- Ta$_2$OCl$_8$ (space group Immm): ML-r²SCAN+rVV10 shifted to the HSE06 gap E$_{onset}$ (direct absorption, α = 1/μm) 3.97 eV
- LiMn(SeO$_4$)$_2$ (space group P$\bar{1}$): ML-r²SCAN shifted to the HSE06 gap E$_{onset}$ (direct absorption, α = 1/μm) 3.49 eV
- KTl$_2$MgF$_5$ (space group Immm): ML-r²SCAN shifted to the HSE06 gap E$_{onset}$ (direct absorption, α = 1/μm) 4.73 eV
- K$_4$MgBi$_2$ (space group C222$_1$): ML-r²SCAN+rVV10 shifted to the HSE06 gap E$_{onset}$ (direct absorption, α = 1/μm) 0.98 eV